Estimated by a model fitted to DFT

With ML-r²SCAN+rVV10, we obtain for a Nb2GaC(10-10)/SnTe(110) stack (remark: this method failed a lab check: work of separation) a work of separation (WoS) of 1.3 J/m².
With ML-r²SCAN+rVV10, we obtain for AgMg(110) on BN(0001) (layered boron nitride structure) (remark: this method failed its lab check) an interfacial cleavage energy of 0.3 J/m².
With ML-r²SCAN+rVV10, we obtain for a TaRu(101)/CdF2(110) stack (remark: this method failed a lab check: work of separation) a work of separation (WoS) of 2.4 J/m².
With ML-r²SCAN+rVV10, we obtain for a La2BiO2(101)/PaAs(100) stack a work of separation (WoS) of 1.2 J/m².
Calculations on an YB4(001)/KAlF4(001) stack with ML-r²SCAN+rVV10 (remark: this method failed a lab check: work of separation) yield a work of separation (WoS) of 1.3 J/m².
With ML-r²SCAN+rVV10, we obtain for I4/mmm Sr4P2O(001) on Fm-3m Rb2PtCl6(100) a work of separation (WoS) of 0.5 J/m².
Calculations on a LaZn(100)/Sr3Sn2O7(100) stack with ML-r²SCAN+rVV10 (remark: this method failed a lab check: work of separation) yield a work of separation (WoS) of 1.3 J/m².
With ML-r²SCAN+rVV10, we obtain for a Ti5Se4(100)/SiSe2(110) stack (remark: this method failed a lab check: work of separation) a work of separation (WoS) of 0.3 J/m².
With ML-r²SCAN+rVV10, we obtain for a TaB2(10-11)/NiS(11-20) stack a work of separation (WoS) of 2 J/m².
With ML-r²SCAN+rVV10, we obtain for Pm-3m PrB6(111) on P-6m2 WC(10-10) a work of separation (WoS) of 2.9 J/m².
Calculations on a Ni3Se2(01-12)/MgSc2S4(110) stack with ML-r²SCAN+rVV10 (remark: this method failed a lab check: work of separation) yield a work of separation (WoS) of 1 J/m².
Calculations on a FeAl6(001)/Mg(0001) stack with ML-r²SCAN+rVV10 yield a work of separation (WoS) of 1.5 J/m².